Machine-learning estimates (not simulated directly)

Ba4MoN4 [P-1]; ML-r²SCAN shifted to the HSE06 gap; lowest photon energy with direct absorption coefficient α$_{dir}$ ≥ 10 μm⁻¹ 0.94 eV
Rb$_{2}$KLaF$_{6}$ [#14]; ML-r²SCAN shifted to the HSE06 gap; lowest photon energy with direct absorption coefficient α$_{dir}$ ≥ 10 μm⁻¹ 9.46 eV
TlGa$_{3}$I$_{4}$ [#65]; ML-r²SCAN+rVV10 shifted to the HSE06 gap; lowest photon energy with direct absorption coefficient α$_{dir}$ ≥ 10 μm⁻¹ 2.89 eV
C$_{14}$H$_{14}$ClN$_{3}$O$_{2}$ [#4]; ML-r²SCAN+rVV10 shifted to the HSE06 gap; lowest photon energy with direct absorption coefficient α$_{dir}$ ≥ 10 μm⁻¹ 4.21 eV
MnSeO$_{4}$ [#62]; ML-r²SCAN+U shifted to the HSE06 gap; lowest photon energy with direct absorption coefficient α$_{dir}$ ≥ 10 μm⁻¹ 5.33 eV
K$_{3}$Ca$_{2}$PaS$_{6}$ [#12]; ML-r²SCAN+rVV10 shifted to the HSE06 gap; lowest photon energy with direct absorption coefficient α$_{dir}$ ≥ 10 μm⁻¹ 3.81 eV
Ge$_{14}$H$_{8}$Br$_{2}$N$_{2}$O$_{2}$Re [#2]; ML-r²SCAN+rVV10 shifted to the HSE06 gap; lowest photon energy with direct absorption coefficient α$_{dir}$ ≥ 10 μm⁻¹ 2.36 eV
C$_{15}$H$_{20}$N$_{2}$O [#9]; ML-r²SCAN+rVV10 shifted to the HSE06 gap; lowest photon energy with direct absorption coefficient α$_{dir}$ ≥ 10 μm⁻¹ 4.77 eV
V3N5 [Cmcm]; ML-r²SCAN shifted to the HSE06 gap; lowest photon energy with direct absorption coefficient α$_{dir}$ ≥ 10 μm⁻¹ 1.81 eV
BaPbEu$_{2}$Se$_{4}$ [#10]; ML-r²SCAN+rVV10 shifted to the HSE06 gap; lowest photon energy with direct absorption coefficient α$_{dir}$ ≥ 10 μm⁻¹ 2.43 eV
RbGaPrCl$_{6}$ [#163]; ML-r²SCAN+U shifted to the HSE06 gap; lowest photon energy with direct absorption coefficient α$_{dir}$ ≥ 10 μm⁻¹ 4.43 eV
C$_{26}$H$_{26}$Pd$_{2}$ [#2]; ML-r²SCAN+rVV10 shifted to the HSE06 gap; lowest photon energy with direct absorption coefficient α$_{dir}$ ≥ 10 μm⁻¹ 3.56 eV
Er2Se2S [C2/m]; ML-r²SCAN shifted to the HSE06 gap; lowest photon energy with direct absorption coefficient α$_{dir}$ ≥ 10 μm⁻¹ 3.31 eV
Rb$_{6}$Li$_{6}$AcU$_{2}$Te$_{12}$ [#12]; ML-r²SCAN+rVV10 shifted to the HSE06 gap; lowest photon energy with direct absorption coefficient α$_{dir}$ ≥ 10 μm⁻¹ 2.53 eV
YbEuCl$_{2}$O$_{2}$ [#1]; ML-r²SCAN+rVV10 shifted to the HSE06 gap; lowest photon energy with direct absorption coefficient α$_{dir}$ ≥ 10 μm⁻¹ 2.64 eV
GeBi2S6 [Pm]; ML-r²SCAN+rVV10 shifted to the HSE06 gap; lowest photon energy with direct absorption coefficient α$_{dir}$ ≥ 10 μm⁻¹ 2.58 eV
KBBr4 [P21/m]; ML-r²SCAN+rVV10 shifted to the HSE06 gap; lowest photon energy with direct absorption coefficient α$_{dir}$ ≥ 10 μm⁻¹ 6.59 eV
Si$_{12}$H$_{12}$Cl$_{4}$N$_{2}$O$_{2}$Sb [#2]; ML-r²SCAN+rVV10 shifted to the HSE06 gap; lowest photon energy with direct absorption coefficient α$_{dir}$ ≥ 10 μm⁻¹ 2.99 eV
CeMnOsO6 [P312, #149]; ML-r²SCAN shifted to the HSE06 gap; lowest photon energy with direct absorption coefficient α$_{dir}$ ≥ 10 μm⁻¹ 1.51 eV
Ba$_{2}$InSn$_{4}$As [#7]; ML-r²SCAN+rVV10 shifted to the HSE06 gap; lowest photon energy with direct absorption coefficient α$_{dir}$ ≥ 10 μm⁻¹ 1.22 eV
C$_{36}$H$_{34}$O$_{4}$ [#2]; ML-r²SCAN+rVV10 shifted to the HSE06 gap; lowest photon energy with direct absorption coefficient α$_{dir}$ ≥ 10 μm⁻¹ 3.15 eV
Ra$_{3}$Ga$_{2}$O$_{5}$Cl$_{2}$ [#58]; ML-r²SCAN shifted to the HSE06 gap; lowest photon energy with direct absorption coefficient α$_{dir}$ ≥ 10 μm⁻¹ 5.97 eV
TlInH$_{30}$C$_{12}$O$_{24}$ [#194]; ML-r²SCAN+rVV10 shifted to the HSE06 gap; lowest photon energy with direct absorption coefficient α$_{dir}$ ≥ 10 μm⁻¹ 6.48 eV
ZnNiSnO(VO$_{4}$)$_{2}$ [#194]; ML-r²SCAN+U shifted to the HSE06 gap; lowest photon energy with direct absorption coefficient α$_{dir}$ ≥ 10 μm⁻¹ 4.38 eV